Surrogate-model predictions

Compound & Space group & Case & Method & Remark & Result \\
\hline
anatase TiO2 & - & C in place of one O atom next to F replacing an O atom & ML-predicted HSE06 & - & binding energy of the pair in charge state +5 -0.09 eV \\
wurtzite GaN & - & nearest-neighbor pair of Ge on the Ga site and substitutional Cl on the N sublattice & surrogate HSE06 & shallow levels aren't counted & energy of the +3/+1 transition below the conduction band bottom 1.11 eV \\
4H-SiC & - & Mo_C–V_C complex, q = +1 & surrogate HSE06 & - & migration enthalpy 5.51 eV \\
HfO2 & Pca21 & 1NN complex of the N-on-O substitution with the O vacancy & ML-estimated HSE06 & - & binding energy (positive if they attract) (N_O(+5) + v_O(+2) → N_O–v_O(+7)) -0.8 eV \\
theta-Al2O3 & - & nearest-neighbour configuration of one Be atom in place of a host Al atom and Co at an interstitial site & ML-predicted HSE06 & shallow levels aren't counted & 0/-1 level, VBM-referenced 6.18 eV \\
HfZrO4 & Pc & Ba on Zr's site next to Li on Zr's site, an ordered alloy & ML-predicted HSE06 & - & neutral-state association energy 1.95 eV \\
SrTiO3 & I4/mcm & interstitial gallium diffusion, tetragonal, charge +1 & ML-estimated HSE06 & - & long-range migration barrier 1.13 eV \\
2H-WSe2 & P63/mmc & Ba on W's site next to K on W's site & ML-predicted HSE06 & shallow levels aren't counted & transition level above valence band (-1/-2) 1.17 eV \\
diamond cubic Si & Fd-3m & single Lu atom replacing Si paired with interstitial N at nearest-neighbour distance & ML-estimated HSE06 & shallow levels aren't counted & ε(0/-1) referenced to the valence band edge 1.07 eV \\
wurtzite AlN & - & beryllium atom at an interstitial site paired with a nitrogen interstitial & estimated HSE06 & - & neutral-state association energy 2.74 eV \\
ZrO2 & - & Pd_int(0), tetragonal & ML-estimated r2SCAN & - & diffusion barrier 1.52 eV \\
CaF2 & Fm-3m & mobile interstitial Au in the -1 charge state, fluorite-type & surrogate HSE06 & - & rate-limiting migration barrier 1.09 eV \\
β-Ga2O3 & C2/m & Nb on Ga's site next to Si on Ga's site & surrogate HSE06 & - & binding energy (positive if they attract) (Nb_Ga(+2) + Si_Ga(+1) → Nb_Ga–Si_Ga(+3)) -0.5 eV \\
zinc-blende GaAs & - & interstitial F next to interstitial N & ML-HSE06 & - & E_B (neutral) 1.28 eV \\
sinoite (Si2N2O) & - & complex of one K atom in an interstitial position and the Li-on-Si substitution at nearest-neighbour separation & ML-HSE06 & - & binding energy for E_F pinned at the valence band's top 0.59 eV \\
wurtzite ZnO & - & Cu replacing a Zn atom beside As replacing an O atom & ML-HSE06 & - & binding energy for all-neutral constituents 0.94 eV \\